Estimated by a model fitted to DFT

* tetragonal CoPt (100)/cubic Si (100) stack: surrogate r²SCAN+rVV10 (remark: this method failed a lab check: work of separation) work of separation 3.96 J/m²
* P-3m1 Ag2F(01-11) on P42/mnm GeO2(110): surrogate r²SCAN+rVV10 (remark: this method failed a lab check: work of separation) work of separation 1.78 J/m²
* tetragonal MnF₂ (100)/rhombohedral BaSnF₆ (112̄0) stack: surrogate r²SCAN+rVV10 work of separation 0.55 J/m²
* CrSi2-type NbGe₂ (101̄0)/cubic Co₂MnGa (110) stack: surrogate r²SCAN+rVV10 work of separation 3.23 J/m²
* P4/nmm SmSF(001) on R-3m NaInS2(10-14): surrogate r²SCAN+rVV10 work of separation 0.84 J/m²
* R-3m PdCoO2(01-12) on P21/c As2Se3(010): surrogate r²SCAN+rVV10 (remark: this method failed a lab check: work of separation) work of separation 0.6 J/m²
* F-43m BeTe(110) on I4/mmm Bi2O2Te(103): surrogate r²SCAN+rVV10 work of separation 0.66 J/m²
* Fm-3m Al(111) on P42/mnm CrO2(101): surrogate r²SCAN+rVV10 work of separation 2.72 J/m²
* tetragonal TiAlN₂ (001) [rock salt (100)]/cubic LaMg₂ (100) stack: surrogate r²SCAN+rVV10 work of separation 1.4 J/m²
* tetragonal TaTe₄ (110)/tetragonal Si₃Ge (112) [diamond structure (110)] stack: surrogate r²SCAN+rVV10 (remark: this method failed a lab check: work of separation) work of separation 1.1 J/m²
* tetragonal Fe₂B (211)/hexagonal AuSn (0001) stack: surrogate r²SCAN+rVV10 work of separation 2.7 J/m²
* F-43m TiPtSn(110) on Fm-3m PbSe(110): surrogate r²SCAN+rVV10 work of separation 1.74 J/m²
* hexagonal MoP (101̄1)/rhombohedral Ga₂O₃ (0001) stack: surrogate r²SCAN+rVV10 (remark: this method failed a lab check: work of separation) work of separation 1.53 J/m²
* bct In (110)/cubic SrF₂ (110) stack: surrogate r²SCAN+rVV10 (remark: this method failed a lab check: work of separation) work of separation 0.35 J/m²
* cubic CoGa (110)/cubic LaPt₂ (110) stack: surrogate r²SCAN+rVV10 work of separation 2.96 J/m²
* orthorhombic Nb₃B₄ (001)/monoclinic CuAl (101̄) stack: surrogate r²SCAN+rVV10 work of separation 3.75 J/m²
* tetragonal Nb₅Te₄ (110)/cubic ThN (100) stack: surrogate r²SCAN+rVV10 work of separation 1.35 J/m²
* Cmcm HfSi2(010) on Pm-3m LaAlO3(110): surrogate r²SCAN+rVV10 (remark: this method failed a lab check: work of separation) work of separation 1.89 J/m²
* orthorhombic YGe₃ (010)/trigonal BaMg₂Sb₂ (0001) stack: surrogate r²SCAN+rVV10 (remark: this method failed a lab check: work of separation) work of separation 1.33 J/m²
* antiferroelectric PbZrO₃ (001)/cubic CaSe (100) stack: surrogate r²SCAN+rVV10 work of separation 1.43 J/m²
* Pb(111) on ZnO(11−20) (wurtzite structure): surrogate r²SCAN+rVV10 (remark: this method failed a lab check: a work of adhesion's change between two substrates) work of separation 0.73 J/m²
* Pm-3m Mg3NF3(100) on Fm-3m LaN(100): surrogate r²SCAN+rVV10 work of separation 0.78 J/m²
* cubic LaCd (111)/face-centered cubic Rh (100) stack: surrogate r²SCAN+rVV10 work of separation 3.77 J/m²
* P4/nmm ZrS(001) on Fm-3m GeTe(100): surrogate r²SCAN+rVV10 (remark: this method failed a lab check: work of separation) work of separation 0.76 J/m²
* Fm-3m Ag(100) on Fd-3m ZnRh2O4(110): surrogate r²SCAN+rVV10 (remark: this method failed a lab check: work of separation) work of separation 1.94 J/m²
* trigonal HfTe₂ (0001)/tetragonal PbTiO₃ (100) stack: surrogate r²SCAN+rVV10 (remark: this method failed a lab check: work of separation) work of separation 0.37 J/m²
* trigonal CaO₂H₂ (0001)/trigonal BaMg₂Sb₂ (0001) stack: surrogate r²SCAN+rVV10 work of separation 0.57 J/m²
* rutile-type RuO₂ (101)/tetragonal TlInTe₂ (110) stack: surrogate r²SCAN+rVV10 (remark: this method failed a lab check: work of separation) work of separation 0.95 J/m²
* body-centered cubic V (100)/orthorhombic BaZnOS (110) stack: surrogate r²SCAN+rVV10 (remark: this method failed a lab check: work of separation) work of separation 2.87 J/m²
* P-Ti₃AlC (110)/face-centered cubic Al (100) stack: surrogate r²SCAN+rVV10 work of separation 3.9 J/m²
* body-centered cubic Li (100)/tetragonal K₂MgH₄ (001) stack: surrogate r²SCAN+rVV10 (remark: this method failed a lab check: work of separation) work of separation 0.33 J/m²
* tetragonal Mn₃Ga (001)/GdFeO3-type SrRuO₃ (010) stack: surrogate r²SCAN+rVV10 work of separation 4.87 J/m²